Estimates for ideal, clean interfaces

[estimated r2SCAN+rVV10] scheelite-type CaZnF4(001) with a tetragonal NbPd3(001) overlayer (remark: this method failed a lab check: work of separation): ideal work of separation = 1.8 J/m²
[estimated r2SCAN+rVV10] Zr(0001) on Ta-ended TaN(0001) (ε-TaN structure) (remark: this method has passed no lab check, and failed one on pairs that react): ideal work of separation = 4.7 J/m²